Estimates for ideal, clean interfaces

Task: estimate the estimated r²SCAN+rVV10 result for a film of P4_2/n Zr3Si(110) on P-42_1c Pd4S(100).
Answer: work of separation 4.77 J/m²

Q: What does estimated r²SCAN+rVV10 give for a film of I4/mmm Pt2Si(100) on Fddd RuGa2(001) (remark: this method failed a lab check: work of separation)?
A: The work of separation is 3.17 J/m².

Task: estimate the estimated r²SCAN+rVV10 result for P21/m HfSe3(001) on P63mc InN(10-10).
Answer: work of separation 0.53 J/m²

Task: estimate the estimated r²SCAN+rVV10 result for a film of P6_3/mmc Sr(0001) on Im-3m Ir3Ge7(110).
Answer: work of separation 2.22 J/m²

Task: estimate the estimated r²SCAN+rVV10 result for a film of Fm-3m Al(111) on Pnnm In4Se3(010) (remark: this method failed a lab check: work of separation).
Answer: work of separation 0.41 J/m²

Task: estimate the estimated r²SCAN+rVV10 result for a film of Fm-3m Al(100) on R-3m KBiS2(10-14) (remark: this method failed a lab check: work of separation).
Answer: work of separation 0.67 J/m²

Q: What does estimated r²SCAN+rVV10 give for P6/mmm YbSi2(11-21) on Fm-3m Ag(110)?
A: The work of separation is 1.77 J/m².

Q: What does estimated r²SCAN+rVV10 give for a film of I4_1md NbP(001) on F-43m SiC(100) (remark: this method failed a lab check: work of separation)?
A: The work of separation is 5.33 J/m².